Surrogate-model predictions

A calcium-for-zirconium substitution paired with a zirconium-on-oxygen antisite in monoclinic ZrO$_2$ was studied in ML-HSE06 (remark: shallow levels aren't counted), where its (+4/+2) level's depth below the conduction band minimum equals 2.62 eV.
Migration of the hafnium interstitial in ordered zinc-blende InGaAs$_2$ (4+ charge state) was studied in estimated r2SCAN, where its migration barrier equals 1.72 eV.
A lanthanum-for-zirconium substitution paired with a lutetium-for-zirconium substitution in zircon (ZrSiO$_4$) was studied in ML-predicted HSE06 (remark: shallow levels aren't counted), where its (0/-1) level relative to the valence band maximum equals 0.52 eV.
Within surrogate HSE06, substitutional sulfur paired with substitutional selenium in diamond-cubic Ge (Fd$\bar{3}$m) (remark: shallow levels aren't counted) is found to have a (+2/0) level relative to the valence band maximum of 0.66 eV.
Within estimated r2SCAN, migration of the carbon interstitial in bixbyite In$_2$O$_3$ (4+ charge state) is found to have a migration barrier of 1.66 eV.
A hafnium-for-boron substitution paired with a selenium-for-arsenic substitution in cubic BAs was studied in ML-predicted HSE06 (remark: shallow levels aren't counted), where its (+2/0) level relative to the valence band maximum equals 1.08 eV.
An arsenic-for-oxygen substitution paired with a nitrogen-for-oxygen substitution in wurtzite BeO was studied in ML-estimated HSE06, where its pairing energy (positive if bound) for As$_{O}^{0}$ + N$_{O}^{0}$ → (As$_{O}$-N$_{O}$)$^{0}$ equals 1.76 eV.
Within estimated r2SCAN, diffusion of gallium-site boron via gallium vacancies in zinc-blende GaSb (1+ charge state) is found to have a migration barrier of 2.02 eV.
Si migration by the interstitial mechanism in CdTe (F-43m) (zinc-blende, charge +2) was studied in surrogate r2SCAN, where its migration barrier equals 0.74 eV.
Within estimated HSE06, an antimony-for-silicon substitution paired with an interstitial hydrogen atom in 4H-SiC (remark: shallow levels aren't counted) is found to have a (+2/0) level relative to the valence band maximum of 1.25 eV.
Within surrogate HSE06, an yttrium-for-hafnium substitution paired with an interstitial lithium atom in monoclinic HfO$_2$ (remark: shallow levels aren't counted) is found to have a (-1/-2) level relative to the valence band maximum of 5.6 eV.
Migration of the tantalum interstitial in θ-Al$_2$O$_3$ (2+ charge state) was studied in ML-predicted r2SCAN, where its migration barrier equals 1.48 eV.